Estimated by a model fitted to DFT

## monoclinic TaSe3(001) grown on hexagonal Ru(0001)
ML-r2SCAN+rVV10 results
ideal work of separation (W_sep): 2 J m-2

## body-centered cubic Mo(110) grown on cubic BaF2(111)
ML-r2SCAN+rVV10 results
remark: this method failed a lab check: work of separation
ideal work of separation (W_sep): 0.7 J m-2

## orthorhombic Pt3Ge2(001) grown on hexagonal Li3P(0001)
ML-r2SCAN+rVV10 results
remark: this method failed a lab check: work of separation
ideal work of separation (W_sep): 1.2 J m-2

## hexagonal MoP(10-11) grown on face-centered cubic Au(110)
ML-r2SCAN+rVV10 results
ideal work of separation (W_sep): 2.8 J m-2